Estimated by a model fitted to DFT

- ScAl₃(100)/KNdTe₂(101̄1) interface: ML-estimated r2SCAN+rVV10 (remark: this method failed a lab check: work of separation) work of separation 0.6 J/m^2
- WB₂(101̄2)/VN(100) interface: ML-estimated r2SCAN+rVV10 work of separation 2.8 J/m^2
- Ti(0001) on B-ended ScB₂(112̄1): ML-estimated r2SCAN+rVV10 (remark: this method has passed no lab check, and failed one on pairs that react) work of separation 5.3 J/m^2
- Pnma GeS(001) on Fm-3m Rb2Te(110): ML-estimated r2SCAN+rVV10 work of separation 0.4 J/m^2
- V₂GaC(101̄0)/PtIn₂(110) interface: ML-estimated r2SCAN+rVV10 work of separation 1.6 J/m^2
- Ta₂Se(001)/HoRh(100) interface: ML-estimated r2SCAN+rVV10 work of separation 2 J/m^2
- Nb₂GaC(0001)/Pt₃Te₄(0001) interface: ML-estimated r2SCAN+rVV10 work of separation 2.7 J/m^2
- AlN(0001)A/TiS₂(0001) interface: ML-estimated r2SCAN+rVV10 work of separation 1.5 J/m^2
- Pt₃Si(110)/Ni₅Ge₃(100) interface: ML-estimated r2SCAN+rVV10 work of separation 3.3 J/m^2
- BaMoO₃(100)/PbZrO₃(100) interface: ML-estimated r2SCAN+rVV10 (remark: this method failed a lab check: work of separation) work of separation 1.4 J/m^2
- Ta₆S(100)/WC(112̄0) interface: ML-estimated r2SCAN+rVV10 work of separation 4.2 J/m^2
- ScSb(100)/CuAl(112̄) interface: ML-estimated r2SCAN+rVV10 work of separation 1.4 J/m^2
- V₂AlC(101̄0)/SnO₂(100) interface: ML-estimated r2SCAN+rVV10 (remark: this method failed a lab check: work of separation) work of separation 1.7 J/m^2
- Zr₃Ge(100)/ZrPtGe(100) interface: ML-estimated r2SCAN+rVV10 work of separation 3.5 J/m^2
- P4/mbm Hf3Ge2(100) on F-43m GaAs(100): ML-estimated r2SCAN+rVV10 (remark: this method failed a lab check: work of separation) work of separation 2.4 J/m^2
- YGe(010)/BaCu₄S₃(011) interface: ML-estimated r2SCAN+rVV10 (remark: this method failed a lab check: work of separation) work of separation 1.7 J/m^2
- Zr₅Ge₃(101̄0)/VIr₃(100) interface: ML-estimated r2SCAN+rVV10 work of separation 5.2 J/m^2
- IrGe₄(0001)/CoSn(0001) interface: ML-estimated r2SCAN+rVV10 work of separation 3.2 J/m^2
- Mg(0001)/V₈N(100) interface: ML-estimated r2SCAN+rVV10 work of separation 2.8 J/m^2
- Pm-3n Cr3Si(110) on P6/mmm TaB2(10-12): ML-estimated r2SCAN+rVV10 work of separation 5.4 J/m^2
- P63mc InN(0001)A on R-3m RbLuSe2(0001): ML-estimated r2SCAN+rVV10 work of separation 0.3 J/m^2
- LaCd(110)/WC(101̄0) interface: ML-estimated r2SCAN+rVV10 work of separation 3.2 J/m^2
- Au(111)/TiAl₃(101) interface: ML-estimated r2SCAN+rVV10 work of separation 3.3 J/m^2
- LaP(100)/Ca₃Ti₂O₇(100) interface: ML-estimated r2SCAN+rVV10 work of separation 0.7 J/m^2
- Rh(111) on Nb2C(01−12) (anti-CdI2 structure): ML-estimated r2SCAN+rVV10 (remark: this method has passed no lab check, and failed one on pairs that react) work of separation 4.5 J/m^2
- Nb(110)/Ag₂BaGeS₄(001) interface: ML-estimated r2SCAN+rVV10 (remark: this method failed a lab check: work of separation) work of separation 2.5 J/m^2
- AlAs(100)/ZnSiAs₂(100) interface: ML-estimated r2SCAN+rVV10 work of separation 1.9 J/m^2
- TbAs(100)/VRh₃(100) interface: ML-estimated r2SCAN+rVV10 work of separation 3 J/m^2
- Al(111) on O-ended PtCoO₂(0001): ML-estimated r2SCAN+rVV10 (remark: this method has passed no lab check, and failed one on pairs that react) work of separation 4.6 J/m^2
- MgAu(111)/BaNb₂O₆(021) interface: ML-estimated r2SCAN+rVV10 (remark: this method failed a lab check: work of separation) work of separation 1 J/m^2
- TaO₂(100)/Ta₃N₅(001) interface: ML-estimated r2SCAN+rVV10 (remark: this method failed a lab check: work of separation) work of separation 1.5 J/m^2
- Zr₅Al₃C(0001)/CoAl(110) interface: ML-estimated r2SCAN+rVV10 work of separation 3.6 J/m^2